Predictions of a model fitted to DFT (not first-principles results)

ML-r²SCAN+rVV10 run on P6₃mc AlN (112̄0) on top of F4̄3m GaP (111)A, lattice match 2 (remark: this method failed a lab check) finished: separation work = 1.7 J m⁻²
ML-r²SCAN+rVV10 run on R3̄c AlF₃ (0001) on top of Fd3̄m LiZn (111) (remark: this method failed a lab check) finished: separation work = 1.3 J m⁻²
ML-r²SCAN+rVV10 run on F4̄3m HfPdSn (100) on top of R3m InGaZnO₄ (112̄0) (remark: this method failed a lab check) finished: separation work = 1.9 J m⁻²
ML-r²SCAN+rVV10 run on P6₃/mmc CuAlO₂ (101̄0) on top of P6₃/mmc Ru (0001) (remark: this method failed a lab check) finished: separation work = 1.7 J m⁻²